Output of a DFT surrogate for materials that may not exist

ML-r²SCAN and HSE06 run on urusovite CuAlO(AsO₄) finished: clamped-ion dielectric permittivity ε(∞) = 2.9
ML-r²SCAN with HSE06 band edges run on MoN/c-BN(110) (remark: this method failed a lab check) finished: Schottky barrier to the conduction band = 3.9 eV
ML-r2SCAN run on BaCaAg₂P₂ [P3̄m1, trigonal] finished: estimated energy band gap = 0.3 eV
ML-r2SCAN run on NdK₃ [Pm3̄m, cubic] finished: intrinsic resistivity at 300 K = 25 μΩ cm
ML-r²SCAN+rVV10 run on Ag₂AlGeTe₄ [Pmn2₁, orthorhombic] finished: ΔEf = -0.2 eV atom⁻¹
ML-r2SCAN run on amorphous B34Mo31W25Ti10 (remark: a learned potential made the glass; the modulus is about 15% above a fully relaxed glass's) finished: Young's modulus (Y) = 255 GPa
ML-r²SCAN+rVV10 run on amorphous Ge15In13S72 (remark: a learned potential made the glass) finished: ΔE_form = -0.3 eV atom⁻¹
ML-r2SCAN run on CuGa2 on ZnS(001) finished: interface energy = 0.6 J m-2
ML-r2SCAN run on melt-quenched amorphous SiTeSe (atomic ratio Si:Te:Se = 46:8:46) (remark: a learned potential made the glass) finished: zero-frequency dielectric constant = 8
ML-HSE06 + spin-orbit coupling run on InAs0.25P0.75/AlAs0.625P0.375 on InP(001) (remark: this method failed a lab check) finished: CBM of AlAs₀.₆₂₅P₀.₃₇₅ relative to InAs₀.₂₅P₀.₇₅ = 0.3 eV
ML-r2SCAN run on a-FeCoNb (atomic ratio Fe:Co:Nb = 48:29:23) (remark: a learned potential made the glass) finished: ρ = 8.3 g/cm3
ML-r²SCAN with hybrid band edges run on amorphous GaO₁.₀₉N₀.₂₇ on GaN (remark: a learned potential made the glass; this method failed a lab check) finished: CBO (Ga₁O₁.₀₉N₀.₂₇ minus GaN) = 0.2 eV